Surrogate-model predictions

* iridium (111) [Fm-3m] deposited on bismuth selenide (0001) [R-3m]: ML-predicted r2SCAN+rVV10 (remark: this method failed a lab check: work of separation) interfacial work of separation 1.22 J/m2
* Pm-3m ErMg(100) on Fddd Sc2Se3(001): ML-predicted r2SCAN+rVV10 (remark: this method failed a lab check: work of separation) interfacial work of separation 2.02 J/m2